Task: estimate the ML-HSE06+D3 result for CsAgWS4 (space group Pnma).
Answer: predicted band gap 2.6 eV

Q: What does ML-r2SCAN give for Ca2Ta4In3P (space group I4/mmm)?
A: The predicted band gap is 0.0 eV.

Q: What does ML-r2SCAN give for Ag6SbAsS6 (space group R3)?
A: The hole mass is 1.0 m_e.

Task: estimate the ML-r²SCAN+rVV10 result for amorphous W82Sr18 oxynitride with 18% N (remark: a learned potential made the glass).
Answer: formation energy -2.2 eV/atom

Task: estimate the ML-r2SCAN result for CsTeSe3 (space group P2_1/c).
Answer: shear modulus 8 GPa

Q: What does ML-r2SCAN give for HfZrIrPd (space group F-43m)?
A: The predicted band gap is 0.0 eV.

Task: estimate the ML-r²SCAN+rVV10 result for monolayer ZrS2 on Zr(0001).
Answer: unrelaxed work of separation 3.3 J/m²

Task: estimate the ML-r²SCAN+rVV10 with HSE06 band edges result for N on the Se site (N_Se) in BaSe (barium selenide) (space group Fm-3m) (in the growth environment that most promotes this defect) (remark: further charges may be stable).
Answer: formation energy with Fermi level in mid gap 1.8 eV

Task: estimate the ML-r²SCAN+rVV10 result for amorphous Sn0.53Te0.35Ge0.12Ox (remark: a learned potential made the glass).
Answer: Young's modulus 79 GPa

Task: estimate the ML-HSE06 result for UN2Si2 (space group P4/nmm).
Answer: predicted band gap 0.0 eV

Task: estimate the ML-r2SCAN result for Mg2InSnRh2Au2 (space group P4/mmm).
Answer: predicted band gap 0.0 eV

Q: What does ML-r²SCAN+rVV10 give for amorphous Ti76Co24 oxynitride with 59% N (remark: a learned potential made the glass)?
A: The Young's modulus is 154 GPa.

Q: What does ML-r2SCAN give for Ca4LaAu5 (space group P4/mmm)?
A: The plasma frequency is 5.3 eV.

Task: estimate the ML-r2SCAN result for the (20-1) facet of Ag2CoO5 (space group C2/c).
Answer: surface energy 0.5 J/m²

Q: What does ML-r²SCAN+U give for CaZnHfO4 (space group Ima2)?
A: The formation energy is -3.1 eV per atom.

Task: estimate the ML-r2SCAN result for Al4GeO8 (space group P4_2/nnm).
Answer: electronic permittivity by r2SCAN 3.1